Surrogate-model predictions

## monoclinic HfO2, nearest-neighbor pair of titanium in place of one hafnium atom and a Ta_Hf substitution
ML-HSE06 results
binding energy (positive if they attract) (Ta_Hf(+1) + Ti_Hf(+1) → Ta_Hf–Ti_Hf(+2)): -0.12 eV

## alpha-Al2O3, Cl replacing an O atom next to Ge on the Al site
ML-estimated HSE06 results
fixed-charge binding energy for Cl_O(+1) + Ge_Al(-2) → Cl_O–Ge_Al(-1): 1.74 eV